Machine-learning estimates, not calculations

compound & space group & system & method & remark & result \\
\hline
α-quartz GeO2 & P3121 & Ti on Ge's site next to interstitial H & ML-HSE06 & shallow levels aren't counted & transition level ε(+/−) measured down from the CBM 0.9 eV \\
InGaZnO4 & P2/m & Be on Zn's site next to Li on Ga's site, an ordered alloy & ML-predicted HSE06 & - & E_bind (positive means attraction) for Be_Zn^{0} + Li_Ga^{2-} -> (Be_Zn–Li_Ga)^{2-} 0.09 eV \\
CuAu-I ordered InGaAs2 & P-4m2, tetragonal & V_Ga-V_Ga complex, ordered alloy structure & ML-estimated HSE06 & - & E_bind (positive means attraction) for V_Ga^{-} + V_Ga^{-} + h⁺ -> (V_Ga–V_Ga)^{-} 0.79 eV \\
monoclinic ZrO2 & P21/c & P on O's site next to interstitial Li & ML-predicted HSE06 & shallow levels aren't counted & transition level ε(8+/6+) measured from the VBM 1.24 eV \\
zinc-blende CdTe & F-43m & Fe on Cd's site next to interstitial F & ML-estimated HSE06 & - & E_bind (positive means attraction) for Fe_Cd^{0} + F_i^{0} -> (Fe_Cd–F_i)^{0} 0.28 eV \\
gallium(III) antimonide (GaSb) & - & V_Ga-N_Sb complex & surrogate HSE06 & shallow levels aren't counted & transition level ε(−/2−) measured down from the CBM 0.54 eV \\
2H-tungsten(IV) selenide & - & W_i-Ti_W complex & ML-predicted HSE06 & - & E_bind (positive means attraction) for Ti_W^{2-} + W_i^{2+} -> (Ti_W–W_i)^{0} 2.17 eV \\
α-tin(II) oxide & P4/nmm, tetragonal & H_i-B_Sn complex & surrogate HSE06 & - & E_bind (positive means attraction) for Fermi level at the valence band maximum 0.53 eV \\
hexagonal lanthanum(III) oxide & P-3m1, trigonal & F_O-B_La complex & ML-HSE06 & - & E_bind (positive means attraction) for B_La^{2-} + F_O^{+} -> (B_La–F_O)^{-} 0.74 eV \\
gallium monoarsenide (GaAs) & - & N_As-Mo_Ga complex & ML-estimated HSE06 & - & E_bind (positive means attraction) for neutral defects 0.45 eV \\
beta-Ga2O3 & C2/m & In on Ga's site next to interstitial N & ML-HSE06 & shallow levels aren't counted & transition level ε(2+/+) measured from the VBM 1.17 eV \\
monoclinic HfO2 & P21/c & Ba on Hf's site next to interstitial Hf & surrogate HSE06 & - & E_bind (positive means attraction) for Fermi level at the host's own trapped hole's level -0.02 eV \\
rhombohedral perovskite lanthanum aluminum oxide & - & O_i-Ba_Al complex & ML-predicted HSE06 & - & E_bind (positive means attraction) for Ba_Al^{-} + O_i^{2-} -> (Ba_Al–O_i)^{3-} 0.42 eV \\
zinc monoxide (ZnO) & - & La_Zn-La_Zn complex & ML-HSE06 & shallow levels aren't counted & transition level ε(2+/+) measured down from the CBM 0.05 eV \\
aluminium arsenide (AlAs) & - & vacancy-mediated N diffusion on the As sublattice, q = +1 & estimated r2SCAN & - & migration barrier 2.67 eV \\
germanium (Ge) & - & Be_i-S_Ge complex & estimated HSE06 & - & E_bind (positive means attraction) for S_Ge^{0} + Be_i^{0} -> (S_Ge–Be_i)^{0} 1.43 eV \\
boron nitride (BN) & F-43m, cubic & N_B-F_N complex & ML-predicted HSE06 & - & E_bind (positive means attraction) for F_N^{2+} + N_B^{0} -> (F_N–N_B)^{2+} 2.1 eV \\
α-quartz silicon(IV) oxide & - & Ga_O-Be_Si complex & ML-predicted HSE06 & shallow levels aren't counted & transition level ε(4+/3+) measured from the VBM 0.12 eV \\
indium monophosphide (InP) & - & Cr_i-Be_In complex & ML-HSE06 & - & E_bind (positive means attraction) for neutral defects 1.76 eV \\
hafnium zirconate (HfZrO4) & Pc, monoclinic & V_Hf-Li_Hf complex, ordered alloy structure & estimated HSE06 & - & E_bind (positive means attraction) for Li_Hf^{3-} + V_Hf^{0} -> (Li_Hf–V_Hf)^{3-} 1.1 eV \\
gallium mononitride (GaN) & - & Si_Ga-P_Ga complex & ML-estimated HSE06 & - & E_bind (positive means attraction) for P_Ga^{0} + Si_Ga^{+} -> (P_Ga–Si_Ga)^{+} 0.33 eV \\
beta-trisilicon tetranitride & - & Li_i-Sb_Si complex & surrogate HSE06 & - & E_bind (positive means attraction) for Sb_Si^{-} + Li_i^{-} -> (Sb_Si–Li_i)^{2-} 1.73 eV \\
zinc telluride (ZnTe) & - & vacancy-mediated Sc diffusion on the Zn sublattice, q = -1 & estimated r2SCAN & - & migration barrier 1.34 eV \\
Si2N2O & Cmc21 & Na on Si's site next to O on N's site & ML-estimated HSE06 & shallow levels aren't counted & transition level ε(−/2−) measured from the VBM 2.15 eV \\